Q: What does ML-r2SCAN with HSE06's shift give for amorphous Zr30Y30Mo21Si19 oxide (remark: a learned potential made the glass; this method failed a lab check)?
A: The predicted Eg (Tauc) is 4.20 eV.

Q: What does ML-r2SCAN with HSE06's shift give for Si26As14Ge20Se40 glass (remark: a learned potential made the glass; this method failed a lab check)?
A: The predicted Eg (Tauc) is 1.29 eV.

Task: estimate the ML-r2SCAN with HSE06's shift result for amorphous La79Zr11B10 oxide (remark: a learned potential made the glass; this method failed a lab check).
Answer: predicted Eg (Tauc) 5.08 eV

Q: What does ML-r2SCAN with HSE06's shift give for Sb54Ge25Te21 glass (remark: a learned potential made the glass; this method failed a lab check)?
A: The predicted Eg (Tauc) is 0.27 eV.